Mg2GeBr6 [P-31m]
functional: ML-r²SCAN+U+rVV10
electron effective mass m*: 0.91 mₑ

GaSb covered by amorphous Al0.6La0.4O1.5
functional: ML-r²SCAN with hybrid band edges
remark: a learned potential made the glass; this method failed a lab check
CBO (insulator relative to the semiconductor): 2.48 eV

NbO2Br [Pnma]
functional: ML-HSE06
ε∞: 4.66

Au2HgSn(011) surface [P21/m]
functional: ML-r²SCAN
specific surface energy: 0.47 J/m²

V2WS8O2 [C2/c]
functional: ML-r²SCAN+rVV10
predicted energy gap: 0.81 eV

ScMgZr2 [Pmm2]
functional: ML-r²SCAN
predicted energy gap: 0.00 eV

NaMg2GaTe4 [Pc]
functional: ML-r²SCAN+rVV10
incompressibility: 31.8 GPa

Pm-3m HfIr3(100) on R-3 NiTiO3(0001)
functional: ML-r²SCAN+rVV10 with HSE06 band edges
remark: this method failed a lab check
electron injection barrier: 0.96 eV

IrF2 [P42/mnm]
functional: ML-r²SCAN
predicted energy gap: 0.03 eV

AuCd deposited on amorphous HfO2
functional: ML-r²SCAN
remark: a learned potential made the glass; this method failed a lab check
effective work function: 4.08 eV

Ag2CuVTe4(100) surface [P-42m], from the bulk band edges
functional: ML-HSE06
ionisation energy: 4.49 eV

Ba3U2VS9(01-13) surface [P-3m1]
functional: ML-r²SCAN
specific surface energy: 0.57 J/m²